ML estimates for known or invented materials.

crystal; method; remark; result
In0.1875Al0.375Ga0.4375As/MgS on InP(001); ML-HSE06 + SOC; this method failed a lab check; CBO (MgS relative to In₀.₁₈₇₅Al₀.₃₇₅Ga₀.₄₃₇₅As) 0.6 eV
In0.125Ga0.875P/Si0.875Sn0.125 on GaP(110); ML-HSE06 + SOC; this method failed a lab check; CBO (Si₀.₈₇₅Sn₀.₁₂₅ relative to In₀.₁₂₅Ga₀.₈₇₅P) -0.8 eV
InₓGa₁₋ₓAs (x = 0.8125)/AlAs₁₋ₓSbₓ (x = 0.0625) interface, pseudomorphic on In₀.₃₇₅Ga₀.₆₂₅As(001); ML-HSE06 + SOC; this method failed a lab check; CBO (AlAs₀.₉₃₇₅Sb₀.₀₆₂₅ relative to In₀.₈₁₂₅Ga₀.₁₈₇₅As) 0.8 eV
In₀.₃₁₂₅Ga₀.₆₈₇₅As₀.₃₁₂₅Sb₀.₆₈₇₅/In₀.₆₈₇₅Al₀.₃₁₂₅As₀.₅₆₂₅Sb₀.₄₃₇₅ interface, pseudomorphic on AlSb(110); ML-HSE06 + SOC; this method failed a lab check; CBO (In₀.₆₈₇₅Al₀.₃₁₂₅As₀.₅₆₂₅Sb₀.₄₃₇₅ relative to In₀.₃₁₂₅Ga₀.₆₈₇₅As₀.₃₁₂₅Sb₀.₆₈₇₅) 0.2 eV
Ge/Si₁₋ₓSnₓ (x = 0.0625) interface, pseudomorphic on Si₀.₃₇₅Ge₀.₆₂₅(001); ML-HSE06 + SOC; this method failed a lab check; CBO (Si₀.₉₃₇₅Sn₀.₀₆₂₅ relative to Ge) -0.6 eV
In₀.₀₆₂₅Al₀.₅Ga₀.₄₃₇₅N/AlₓGa₁₋ₓN (x = 0.9375) interface, pseudomorphic on AlN(0001); ML-HSE06 + SOC; this method failed a lab check; CBO (Al₀.₉₃₇₅Ga₀.₀₆₂₅N relative to In₀.₀₆₂₅Al₀.₅Ga₀.₄₃₇₅N) 1.0 eV
Zn₀.₃₁₂₅Cd₀.₆₈₇₅S₀.₄₃₇₅Te₀.₅₆₂₅/CdS₀.₂₅Se₀.₆₈₇₅Te₀.₀₆₂₅ interface, pseudomorphic on ZnTe(001); ML-HSE06 + SOC; this method failed a lab check; CBO (CdS₀.₂₅Se₀.₆₈₇₅Te₀.₀₆₂₅ relative to Zn₀.₃₁₂₅Cd₀.₆₈₇₅S₀.₄₃₇₅Te₀.₅₆₂₅) -0.4 eV
AlₓGa₁₋ₓSb (x = 0.4375)/InₓGa₁₋ₓP (x = 0.875) interface, pseudomorphic on InP(001); ML-HSE06 + SOC; this method failed a lab check; CBO (In₀.₈₇₅Ga₀.₁₂₅P relative to Al₀.₄₃₇₅Ga₀.₅₆₂₅Sb) -0.6 eV
In₀.₈₁₂₅Al₀.₁₈₇₅As₀.₆₂₅P₀.₃₇₅/AlAs₁₋ₓSbₓ (x = 0.8125) interface, pseudomorphic on InP(001); ML-HSE06 + SOC; this method failed a lab check; CBO (AlAs₀.₁₈₇₅Sb₀.₈₁₂₅ relative to In₀.₈₁₂₅Al₀.₁₈₇₅As₀.₆₂₅P₀.₃₇₅) 0.6 eV
AlₓGa₁₋ₓSb (x = 0.875)/GaSb interface, pseudomorphic on InP(001); ML-HSE06 + SOC; this method failed a lab check; CBO (GaSb relative to Al₀.₈₇₅Ga₀.₁₂₅Sb) 0.1 eV
Al₀.₅Ga₀.₅As₀.₆₂₅Sb₀.₃₇₅/AlₓGa₁₋ₓAs (x = 0.25) interface, pseudomorphic on In₀.₂₅Al₀.₇₅As(001); ML-HSE06 + SOC; this method failed a lab check; CBO (Al₀.₂₅Ga₀.₇₅As relative to Al₀.₅Ga₀.₅As₀.₆₂₅Sb₀.₃₇₅) -0.4 eV
In0.9375Ga0.0625As/InAs0.75P0.25 on InP(001); ML-HSE06 + SOC; this method failed a lab check; CBO (InAs₀.₇₅P₀.₂₅ relative to In₀.₉₃₇₅Ga₀.₀₆₂₅As) 0.1 eV
InₓGa₁₋ₓAs (x = 0.6875)/In₀.₆₂₅Al₀.₃₇₅As₀.₅₆₂₅P₀.₄₃₇₅ interface, pseudomorphic on In₀.₄₈₂Al₀.₅₁₈As(001); ML-HSE06 + SOC; this method failed a lab check; CBO (In₀.₆₂₅Al₀.₃₇₅As₀.₅₆₂₅P₀.₄₃₇₅ relative to In₀.₆₈₇₅Ga₀.₃₁₂₅As) 0.7 eV
Cd0.4375Mg0.5625S0.8125Te0.1875/MgS0.9375Se0.0625 on Zn0.3125Cd0.6875S(001); ML-HSE06 + SOC; this method failed a lab check; CBO (MgS₀.₉₃₇₅Se₀.₀₆₂₅ relative to Cd₀.₄₃₇₅Mg₀.₅₆₂₅S₀.₈₁₂₅Te₀.₁₈₇₅) 0.8 eV
Si₁₋ₓSnₓ (x = 0.03125)/Si₁₋ₓGeₓ (x = 0.28125) interface, pseudomorphic on Ge(110); ML-HSE06 + SOC; this method failed a lab check; CBO (Si₀.₇₁₈₇₅Ge₀.₂₈₁₂₅ relative to Si₀.₉₆₈₇₅Sn₀.₀₃₁₂₅) 0.1 eV
InAs0.75P0.25/In0.0625Al0.9375Sb on GaSb(001); ML-HSE06 + SOC; this method failed a lab check; CBO (In₀.₀₆₂₅Al₀.₉₃₇₅Sb relative to InAs₀.₇₅P₀.₂₅) 1.3 eV
InₓGa₁₋ₓAs (x = 0.375)/GaAs₁₋ₓPₓ (x = 0.5) interface, pseudomorphic on GaAs₀.₆₂₅Sb₀.₃₇₅(110); ML-HSE06 + SOC; this method failed a lab check; CBO (GaAs₀.₅P₀.₅ relative to In₀.₃₇₅Ga₀.₆₂₅As) 0.3 eV
ZnO/In₀.₁₈₇₅Al₀.₃₇₅Ga₀.₄₃₇₅N interface, pseudomorphic on ZnO(0001); ML-HSE06 + SOC; this method failed a lab check; CBO (In₀.₁₈₇₅Al₀.₃₇₅Ga₀.₄₃₇₅N relative to ZnO) 0.2 eV
Hg₀.₆₈₇₅Zn₀.₁₈₇₅Cd₀.₁₂₅Te/HgₓMg₁₋ₓTe (x = 0.0625) interface, pseudomorphic on CdTe(001); ML-HSE06 + SOC; this method failed a lab check; CBO (Hg₀.₀₆₂₅Mg₀.₉₃₇₅Te relative to Hg₀.₆₈₇₅Zn₀.₁₈₇₅Cd₀.₁₂₅Te) 1.5 eV
In₀.₁₈₇₅Ga₀.₈₁₂₅As₀.₆₈₇₅Sb₀.₃₁₂₅/In₀.₃₁₂₅Al₀.₅₆₂₅Ga₀.₁₂₅As₀.₄₃₇₅Sb₀.₅₆₂₅ interface, pseudomorphic on InP(001); ML-HSE06 + SOC; this method failed a lab check; CBO (In₀.₃₁₂₅Al₀.₅₆₂₅Ga₀.₁₂₅As₀.₄₃₇₅Sb₀.₅₆₂₅ relative to In₀.₁₈₇₅Ga₀.₈₁₂₅As₀.₆₈₇₅Sb₀.₃₁₂₅) 0.7 eV
In₀.₄₃₇₅Al₀.₅₆₂₅As₀.₆₂₅P₀.₃₇₅/AlAs interface, pseudomorphic on InP(110); ML-HSE06 + SOC; this method failed a lab check; CBO (AlAs relative to In₀.₄₃₇₅Al₀.₅₆₂₅As₀.₆₂₅P₀.₃₇₅) 0.1 eV
In₀.₁₈₇₅Al₀.₁₂₅Ga₀.₆₈₇₅As₀.₆₈₇₅P₀.₃₁₂₅/AlₓGa₁₋ₓAs (x = 0.4375) interface, pseudomorphic on GaP(001); ML-HSE06 + SOC; this method failed a lab check; CBO (Al₀.₄₃₇₅Ga₀.₅₆₂₅As relative to In₀.₁₈₇₅Al₀.₁₂₅Ga₀.₆₈₇₅As₀.₆₈₇₅P₀.₃₁₂₅) -0.1 eV
ZnₓCd₁₋ₓSe (x = 0.375)/In₀.₃₁₂₅Al₀.₆₈₇₅As₀.₈₇₅P₀.₁₂₅ interface, pseudomorphic on InP(001); ML-HSE06 + SOC; this method failed a lab check; CBO (In₀.₃₁₂₅Al₀.₆₈₇₅As₀.₈₇₅P₀.₁₂₅ relative to Zn₀.₃₇₅Cd₀.₆₂₅Se) 0.7 eV
ZnSe/In₀.₇₅Al₀.₂₅As₀.₈₇₅Sb₀.₁₂₅ interface, pseudomorphic on Ge(001); ML-HSE06 + SOC; this method failed a lab check; CBO (In₀.₇₅Al₀.₂₅As₀.₈₇₅Sb₀.₁₂₅ relative to ZnSe) -0.4 eV
Si₁₋ₓGeₓ (x = 0.625)/Si₁₋ₓGeₓ (x = 0.90625) interface, pseudomorphic on GaAs(001); ML-HSE06 + SOC; this method failed a lab check; CBO (Si₀.₀₉₃₇₅Ge₀.₉₀₆₂₅ relative to Si₀.₃₇₅Ge₀.₆₂₅) 0.2 eV
HgₓMg₁₋ₓTe (x = 0.375)/Hg₀.₆₈₇₅Cd₀.₃₁₂₅S₀.₁₂₅Se₀.₀₆₂₅Te₀.₈₁₂₅ interface, pseudomorphic on CdTe(001); ML-HSE06 + SOC; this method failed a lab check; CBO (Hg₀.₆₈₇₅Cd₀.₃₁₂₅S₀.₁₂₅Se₀.₀₆₂₅Te₀.₈₁₂₅ relative to Hg₀.₃₇₅Mg₀.₆₂₅Te) -1.0 eV
In0.6875Ga0.3125As/InAs0.5P0.5 on InP(001); ML-HSE06 + SOC; this method failed a lab check; CBO (InAs₀.₅P₀.₅ relative to In₀.₆₈₇₅Ga₀.₃₁₂₅As) 0.2 eV
ZnS₁₋ₓSeₓ (x = 0.6875)/In₀.₅Al₀.₅As₀.₇₅P₀.₂₅ interface, pseudomorphic on GaAs(110); ML-HSE06 + SOC; this method failed a lab check; CBO (In₀.₅Al₀.₅As₀.₇₅P₀.₂₅ relative to ZnS₀.₃₁₂₅Se₀.₆₈₇₅) 0.1 eV
Si₁₋ₓGeₓ (x = 0.34375)/Al₀.₇₅Ga₀.₂₅As₀.₆₈₇₅Sb₀.₃₁₂₅ interface, pseudomorphic on Ge(110); ML-HSE06 + SOC; this method failed a lab check; CBO (Al₀.₇₅Ga₀.₂₅As₀.₆₈₇₅Sb₀.₃₁₂₅ relative to Si₀.₆₅₆₂₅Ge₀.₃₄₃₇₅) 0.2 eV
Si₁₋ₓGeₓ (x = 0.25)/GaAs₁₋ₓSbₓ (x = 0.125) interface, pseudomorphic on Si₀.₅Ge₀.₅(001); ML-HSE06 + SOC; this method failed a lab check; CBO (GaAs₀.₈₇₅Sb₀.₁₂₅ relative to Si₀.₇₅Ge₀.₂₅) 0.4 eV
In₀.₅Ga₀.₅As₀.₁₈₇₅P₀.₈₁₂₅/AlₓGa₁₋ₓP (x = 0.1875) interface, pseudomorphic on InP(001); ML-HSE06 + SOC; this method failed a lab check; CBO (Al₀.₁₈₇₅Ga₀.₈₁₂₅P relative to In₀.₅Ga₀.₅As₀.₁₈₇₅P₀.₈₁₂₅) 0.0 eV
ZnTe/Zn0.375Mg0.625Se0.375Te0.625 on Al0.3125Ga0.6875Sb(001); ML-HSE06 + SOC; this method failed a lab check; CBO (Zn₀.₃₇₅Mg₀.₆₂₅Se₀.₃₇₅Te₀.₆₂₅ relative to ZnTe) -0.2 eV